None of the values below was calculated or measured; each is a machine-learned estimate of what the named method would yield. Some random noise has been added.

For a single Mn interstitial bound to a dopant-vacancy complex of composition Ge2V in silicon, the attachment energy (one extra neutral interstitial joining a neutral cluster, positive if bound) expected from ML-HSE06 is about 3.4 eV.
If ML-HSE06 is used for the complex formed when interstitial Mo joins a cluster of four Sb substituted next to a vacancy in Si (Fd-3m), the resulting interstitial binding energy (relative to the existing neutral cluster and a distant neutral interstitial, positive if bound) is 1.4 eV.
In ML-HSE06, the binding energy (cost of moving the two defects far apart, all species neutral) associated with a pair of adjacent defects in Ge (Fd-3m) comprising the In_Ge substitutional defect and the Hf_i defect is 1.2 eV.
The cumulative binding energy for the SnB3V cluster in silicon (remark: all defects neutral), according to ML-HSE06, is 2.9 eV.
Question: For interstitial C attached to the vacancy-centred S3V cluster in Ge (remark: all defects neutral), what is the stepwise interstitial binding energy in ML-HSE06? Answer: about 1.4 eV.
Property: defect-pair binding energy; system: Cr at an interstitial site immediately neighbouring the O interstitial in Ge (Fd-3m) (remark: all defects neutral); ML-HSE06 value: 0.49 eV.
The value we adopt for the ML-HSE06 neutral-state binding energy of one Na atom in place of a host Si atom directly beside a single Ag interstitial in Si (Fd-3m) is 2.8 eV.
Next is the Cr_Ge substitutional defect paired with Cl occupying one Ge site at nearest-neighbour distance in Ge (Fd-3m) (remark: all defects neutral), where ML-HSE06 puts the defect-pair binding energy at 1.4 eV.
For the vanadium-on-Si substitution next to an interstitial N atom in silicon (remark: all defects neutral), the defect-pair binding energy expected from ML-HSE06 is 3.1 eV.
